Estimates, from a fitted model

# ML-estimated lattice constant a [Å]; ML-estimated Debye characteristic temperature [K]; ML-estimated formation enthalpy [eV/atom]
Pm-3m Fe₀.₃₅Co₀.₀₁Ni₂.₆₅Ge₀.₉₇S₀.₀₂ is 4.288, 398, -0.25
Dy6 Sb43 Ti4 (P6₃/mcm) is 8.62, 224, -0.39
F-43m AlP₀.₅₂Sb₀.₄₈ is 5.843, 372, -0.50
Fe3 Ni1 O1 (Pm-3m) is 3.627, 338, -0.48
Ag1 Ba4 O7 Sb1 (P6₃mc) is 7.37, 292, -2.4
Co1 Ge1 Ni1 Se1 (Fm-3m) is 5.014, 288, -0.30
P-3m1 Ge₁.₉₂Si₀.₀₈Tb₂Te₅ is 6.83, 192, -0.9
K2 O2 V1 (I4/mmm) is 4.789, 347, -1.8
Al5 Co1 Gd1 (P4/mmm) is 4.384, 476, -0.46
P6₃mc LiSbZn₀.₈Cd₀.₂ is 5.135, 263, -0.43
F6 Rb2 Se1 (Fm-3m) is 8.38, 188, -2.3
Al1 Eu1 Fe2 (Fm-3m) is 6.51, 285, -0.18
I4₁/a Ba₀.₈₉Sr₀.₁₁MoO₄ is 5.626, 301, -2.7
Ag1 S2 Tb1 (R-3m) is 4.505, 228, -1.5
As1 K2 Li1 (P6₃/mmc) is 5.083, 237, -0.57
Cu5 Ge1 Pr1 (P6₃/mmc) is 4.866, 312, -0.29
Ag1 As2 Cd1 La1 (P-3m1) is 4.437, 239, -0.76
Cs2 O7 Si2 Sr2 (P-3) is 7.35, 321, -3.1
P6₃/m YH₃CN₃ is 6.44, 415, -0.62
I4/mmm Ta₀.₆₈Eu₀.₃₂Rh₁.₉As₂ is 5.410, 283, -0.69
Bi1 Nb1 O6 Pd1 (P312) is 5.001, 360, -1.6
Ag12 Cl4 Cu1 N2 O2 (P-42₁m) is 9.10, 156, -0.13
Fd-3m Yb0.144Cr1.83V0.21Ti0.816 is 9.15, 437, -0.05
R-3m Cs4Ge2Au7 is 7.60, 114, -0.36